Estimates, from a fitted model

ML-estimated Debye characteristic temperature [K]:
Li0.98Cu0.02 (Im-3m), 300
Ca3Ni4Li4 (I-43m), 280
K6Ni2Sn4SO16, 360
DyCoAs, 300
NdNiH3SO7, 430
MnCo2S2, 340
NOs2.06Si0.94C, 380
PdCd2, 210